Surrogate-model predictions

R-3m ScAlCO(10-11) on P63/mmc BN(0001)
functional: surrogate r²SCAN+rVV10
work of separation W_sep: 0.44 J/m²

Sr(111) in contact with TiO2-ended BaTiO₃(001)
functional: surrogate r²SCAN+rVV10
remark: this method failed a lab check: a work of adhesion's change between two substrates
work of separation W_sep: 2.35 J/m²

hexagonal ScB₂(0001)/cubic HfRu(100) junction
functional: surrogate r²SCAN+rVV10
work of separation W_sep: 6.21 J/m²

rock-salt NdTe(100)/X₁-La₂SiO₅(010) junction
functional: surrogate r²SCAN+rVV10
remark: this method failed a lab check: work of separation
work of separation W_sep: 0.83 J/m²